amorphous SiO2/HfO2 with a mixed-oxide dipole layer (75% Ra, 25% Ta)
functional: ML-r2SCAN
remark: a learned potential made the glass; this method failed a lab check; the HfO2 is largely crystalline
ΔVth: -0.950 V